Machine-learning estimates, not calculations

tetragonal FePt (101) grown on hexagonal Sc5Si3 (10-10); ML-predicted r2SCAN+rVV10; work of separation: 3.92 J/m²
TiSi2 (001) (Cmcm) grown on trigonal Nd2O2Se (0001); ML-predicted r2SCAN+rVV10 (remark: this method failed a lab check: work of separation); work of separation: 1.24 J/m²
Fm-3m Ir(110) on Pm-3m Sc3InN(110); ML-predicted r2SCAN+rVV10; work of separation: 4.61 J/m²
orthorhombic CoAsS (010) grown on tetragonal InGaP2 (112) [zincblende (110)]; ML-predicted r2SCAN+rVV10; work of separation: 0.96 J/m²
tetragonal WSi2 (110) grown on cubic YRh2 (111); ML-predicted r2SCAN+rVV10; work of separation: 3.62 J/m²
trigonal HfTe2 (0001) grown on hexagonal AuSn (0001); ML-predicted r2SCAN+rVV10; work of separation: 0.74 J/m²
cubic Fe4N (110) grown on orthorhombic PtO2 (100); ML-predicted r2SCAN+rVV10 (remark: this method failed a lab check: work of separation); work of separation: 4.1 J/m²
hexagonal Re (0001) grown on cubic PbS (111); ML-predicted r2SCAN+rVV10 (remark: this method failed a lab check: work of separation); work of separation: 0.93 J/m²
R-3m B6As(10-11) on Pna21 BiInO3(010); ML-predicted r2SCAN+rVV10; work of separation: 2.75 J/m²
tetragonal Sn (110) grown on tetragonal BaTiO3 (210); ML-predicted r2SCAN+rVV10 (remark: this method failed a lab check: work of separation); work of separation: 0.87 J/m²
tetragonal Nb3Si (100) grown on tetragonal ZrSiSe (001); ML-predicted r2SCAN+rVV10; work of separation: 1.8 J/m²
orthorhombic HfTe5 (010) grown on cubic Co2MnSi (111); ML-predicted r2SCAN+rVV10; work of separation: 1.9 J/m²
Pm-3m LaPb3(100) on Cmcm BaPd(010); ML-predicted r2SCAN+rVV10; work of separation: 1.1 J/m²
Fm-3m NdSe(100) on Pm-3m MgAg(110); ML-predicted r2SCAN+rVV10; work of separation: 1.08 J/m²
CuAu(101) on CdF2(111) (fluorite structure); ML-predicted r2SCAN+rVV10 (remark: this method failed a lab check: a work of adhesion's change between two substrates); work of separation: 0.73 J/m²
cubic TiTc (110) grown on cubic CaF2 (110); ML-predicted r2SCAN+rVV10 (remark: this method failed a lab check: work of separation); work of separation: 0.65 J/m²
film of Pb (111) on Pd2Si (0001); ML-predicted r2SCAN+rVV10 (remark: this method has passed no lab check, and failed one on pairs that react); work of separation: 1.75 J/m²
cubic LaSn3 (100) grown on hexagonal Ti3Se4 (10-10); ML-predicted r2SCAN+rVV10; work of separation: 1.33 J/m²
cubic Ir (110) grown on cubic Si (110); ML-predicted r2SCAN+rVV10 (remark: this method failed a lab check: work of separation); work of separation: 5.2 J/m²
tetragonal Ta2Ni (101) grown on hexagonal Tl (0001); ML-predicted r2SCAN+rVV10; work of separation: 2.32 J/m²
cubic LaRu2 (100) grown on cubic NaH (100); ML-predicted r2SCAN+rVV10 (remark: this method failed a lab check: work of separation); work of separation: 1.12 J/m²
tetragonal AgAlSe2 (101) grown on cubic ZnFe2O4 (100); ML-predicted r2SCAN+rVV10; work of separation: 1.87 J/m²
cubic GaP (110) grown on tetragonal ZnSnP2 (110); ML-predicted r2SCAN+rVV10; work of separation: 1.96 J/m²
cubic Ba3SnO (100) grown on cubic YMg (110); ML-predicted r2SCAN+rVV10; work of separation: 1.41 J/m²